Estimates for ideal, clean interfaces

{"formula": "P63/mmc Mg(10-11) on R-3c Ti2O3(11-20)", "xc": "surrogate r²SCAN+rVV10", "work of interfacial separation [J/m2]": 1.46}
{"formula": "W(100) (Im-3m)/hexagonal Ni3N(0001) stack", "xc": "surrogate r²SCAN+rVV10", "work of interfacial separation [J/m2]": 5.29}
{"formula": "cubic Cu(110)/cubic LaTe(100) stack", "xc": "surrogate r²SCAN+rVV10", "work of interfacial separation [J/m2]": 1.69}
{"formula": "hexagonal Ru(10-10)/trigonal Sb2Te(0001) stack", "xc": "surrogate r²SCAN+rVV10", "work of interfacial separation [J/m2]": 2.71}
{"formula": "orthorhombic NiSi(111)/cubic YNiSb(110) stack", "xc": "surrogate r²SCAN+rVV10", "remark": "this method failed a lab check: work of separation", "work of interfacial separation [J/m2]": 2.69}
{"formula": "cubic BaO(100)/orthorhombic GdScO3(001) stack", "xc": "surrogate r²SCAN+rVV10", "work of interfacial separation [J/m2]": 0.95}
{"formula": "hexagonal Nb2AlC(0001)/orthorhombic Zn2SnO4(011) [spinel (111)] stack", "xc": "surrogate r²SCAN+rVV10", "remark": "this method failed a lab check: work of separation", "work of interfacial separation [J/m2]": 4.39}
{"formula": "cubic TmTl(110)/orthorhombic Mo2C(010) stack", "xc": "surrogate r²SCAN+rVV10", "work of interfacial separation [J/m2]": 3.37}
{"formula": "tetragonal YSi2(103)/cubic Rh(111) stack", "xc": "surrogate r²SCAN+rVV10", "work of interfacial separation [J/m2]": 4}
{"formula": "P6/mmm LaZn5(10-10) on Fm-3m LuS(100)", "xc": "surrogate r²SCAN+rVV10", "work of interfacial separation [J/m2]": 1.39}
{"formula": "cubic ErMg(110)/hexagonal AlTi4N3(0001) stack", "xc": "surrogate r²SCAN+rVV10", "work of interfacial separation [J/m2]": 3.15}
{"formula": "Fm-3m Ni(110) on P-3m1 PtTe2(0001)", "xc": "surrogate r²SCAN+rVV10", "work of interfacial separation [J/m2]": 2.36}